Estimates, from a fitted model

Columns: ML-estimated fundamental band gap [electronvolts]; ML-estimated bulk modulus K [GPa]; ML-estimated θ_D [K]; ML-estimated room-temperature thermal conductivity [W/(m K)]
Mg6As7: 1.27, 53, 320, 1.94
Ag1.176Cu0.784O: 1.81, 90, 150, 2.94
CsPbN: 0.99, 22, 130, 1.49
Tl9BiS6: 0.87, 24, 120, 0.419
Bi3FSe4: 0.54, 45, 170, 0.67
SrBe2B2AgO6F: 4.65, 90, 460, 2.03
GaAs0.97N0.03: 1.25, 75, 340, 16.7
WO2.78F0.22 [Pm-3m]: 3.24, 140, 380, 5.2
KHo2PO7: 6.20, 120, 420, 1.90
Sr2Nb6P4O27: 3.49, 80, 460, 1.86
KMnSrO3F: 2.00, 90, 430, 2.35
Sr2Ni0.91Mg0.09WO6: 3.19, 150, 420, 2.92
Cd0.31Zn0.69Se: 2.28, 60, 240, 3.46
K2Se0.2S0.8: 2.08, 21, 240, 2.69
AlAgSnSe4: 1.78, 33, 200, 0.71
MgSe3Cl: 2.09, 25, 210, 1.45
K3Ce0.3Gd0.7Se3: 2.41, 25, 190, 1.06
CsTi1.1W0.9O6: 3.17, 90, 360, 1.68
Nd0.75La0.25RhO3: 1.44, 180, 420, 3.08
Ag2HgSiO4: 2.15, 90, 200, 1.05
C2In2Mg: 1.30, 100, 370, 9.1
Sn0.98Cu0.02O2: 3.82, 210, 550, 70
Li2Ba6Sn3WS16: 2.12, 38, 230, 0.77
MnP0.98As0.02S3: 2.95, 33, 250, 5.4